SrCu2O2 [I41/amd], Cu migration by the interstitial mechanism, charge: 1, path: the easiest by ML-HSE06 on a learned potential's paths → migration barrier 0.1 eV